Machine-learning estimates, not calculations

crystal  functional  remark  interfacial work of separation [J/m2]
Fd3̄m HfMo₂(100)/R32 nickel subsulfide (101̄1) junction  ML-r²SCAN+rVV10  -  3.56
P6₃/mmc hafnium(101̄0)/P6₃/mmc ruthenium(101̄0) junction  ML-r²SCAN+rVV10  -  5.63
Fm3̄m tantalum carbide (100)/Pm3̄m LiTl(100) junction  ML-r²SCAN+rVV10  -  1.44
R3̄m KDyS₂(101̄4)/R3̄m RbTbS₂(101̄4) junction  ML-r²SCAN+rVV10  -  1.01
CuPd(110) on ZnTiO3(0001) (ilmenite structure)  ML-r²SCAN+rVV10  this method failed a lab check: a work of adhesion's change between two substrates  1.23
Fd3̄m LaRh₂(110)/Fm3̄m magnesium stannide (110) junction  ML-r²SCAN+rVV10  this method failed a lab check: work of separation  2.39
P4̄2₁m barium trisulfide (100)/Fm3̄m lanthanum phosphide (100) junction  ML-r²SCAN+rVV10  -  1.07
P4/mmm NbIr(101) on P41212 Ti5Si4(001)  ML-r²SCAN+rVV10  -  4.22
P6₃/mmc Zr₂InN(0001)/R3̄m bismuth selenide (0001) junction  ML-r²SCAN+rVV10  this method failed a lab check: work of separation  2.65
P6₃/mmc beryllium(0001)/P6₃mc Ru₇B₃(101̄0) junction  ML-r²SCAN+rVV10  -  4.71
Pd(001) on PdCoO2(01−11) (delafossite structure)  ML-r²SCAN+rVV10  this method has passed no lab check, and failed one on pairs that react  2.11
Pnma yttrium orthoferrite (001)/Pbam Bi₂Al₄O₉(010) junction  ML-r²SCAN+rVV10  -  0.89
Fm3̄m strontium sulfide (100)/P6̄2m SrAs(101̄0) junction  ML-r²SCAN+rVV10  -  0.66
I4̄ Zr₃Te(101)/I4₁/amd Mg₂NF(101) junction  ML-r²SCAN+rVV10  this method failed a lab check: work of separation  1.39
C2/m tantalum ditelluride (201̄)/Fm3̄m iridium(110) junction  ML-r²SCAN+rVV10  -  1.82
Fm-3m Pd(110) on F-43m YNiSb(110)  ML-r²SCAN+rVV10  this method failed a lab check: work of separation  3.19